Surrogate-model predictions

Calculations on Hf diffusing interstitially in aluminum nitride (AlN) (2+ charge state) with ML-estimated r2SCAN meta-GGA yield a migration barrier of 1.89 eV.
Calculations on the La–Ta complex (LaB–TaB) in c-boron nitride with estimated HSE06 hybrid DFT yield a complex binding energy (E_F = E_v + E_g/2, energy released on pairing) of 0.63 eV.
With ML-predicted HSE06 hybrid DFT, we obtain for the N–F complex (N_O–F_i) in θ-aluminium oxide a complex binding energy (N_O[0] + F_i[0] -> (N_O-F_i)[0], energy released on pairing) of 1.9 eV.
Calculations on the Sn–W complex (SnHf–WHf) in polar orthorhombic hafnium dioxide [Pca2_1] with surrogate HSE06 hybrid DFT (remark: shallow levels aren't counted) yield a charge-state transition level (−2/−3) referenced to the VBM of 5.08 eV.
Calculations on the Sb–Ti complex (SbIn–TiIn) in bixbyite indium sesquioxide [Ia-3] with ML-HSE06 hybrid DFT yield a complex binding energy (E_F = E_v + E_g/2, energy released on pairing) of -0.56 eV.
Calculations on the La–Ni complex (La_Zr–Ni_i) in monoclinic zirconium oxide [P2_1/c] with ML-estimated HSE06 hybrid DFT yield a complex binding energy (La_Zr[−1] + Ni_i[0] -> (La_Zr-Ni_i)[−1], energy released on pairing) of 0.34 eV.
Calculations on V_Ga-mediated Fe_Ga diffusion in gallium(III) arsenide (GaAs) (4- charge state) with ML-r2SCAN meta-GGA yield a migration barrier of 2 eV.
Calculations on Ta diffusing interstitially in bixbyite scandium(III) oxide [Ia-3] (2+ charge state) with ML-estimated r2SCAN meta-GGA yield a migration barrier of 2.27 eV.
Calculations on the Se–Na complex (Se_O–Na_i) in beta-gallia [C2/m] with ML-predicted HSE06 hybrid DFT (remark: shallow levels aren't counted) yield a charge-state transition level (+5/+3) referenced to the VBM of 0.43 eV.
With ML-estimated HSE06 hybrid DFT, we obtain for Ar diffusing interstitially in cuprite dicopper oxide [Pn-3m] (neutral charge state) a migration barrier of 0.32 eV.
With ML-estimated HSE06 hybrid DFT, we obtain for the Be–O complex (Be_i–O_i) in germanium (Ge) a complex binding energy (neutral defects, energy released on pairing) of 0.67 eV.
With estimated r2SCAN meta-GGA, we obtain for Nb diffusing interstitially in ordered zinc-blende InGaAs2 [P-4m2] (neutral charge state) a migration barrier of 0.99 eV.
With surrogate HSE06 hybrid DFT, we obtain for the F–Re complex (FO–ReSi) in quartz (silicon dioxide) [P3_221] a complex binding energy (F_O[−1] + Re_Si[0] -> (F_O-Re_Si)[−1], energy released on pairing) of 1.52 eV.
With surrogate HSE06 hybrid DFT, we obtain for the I–Sn complex (IN–SnGa) in gallium(III) nitride (GaN) a complex binding energy (I_N[0] + Sn_Ga[+1] -> (I_N-Sn_Ga)[+1], energy released on pairing) of 0.06 eV.
Calculations on B on Zn's site next to a vacancy of O in wurtzite ZnO [P63mc] with ML-predicted HSE06 hybrid DFT yield a complex binding energy (B_Zn[+1] + V_O[0] -> (B_Zn-V_O)[+1], energy released on pairing) of -0.21 eV.
Calculations on the Ge–Sn complex (GeIn–SnIn) in IGZO (InGaZnO4) [P2/m] (modeled as an ordered alloy) with ML-HSE06 hybrid DFT yield a complex binding energy (Ge_In[+1] + Sn_In[+1] -> (Ge_In-Sn_In)[+2], energy released on pairing) of -0.39 eV.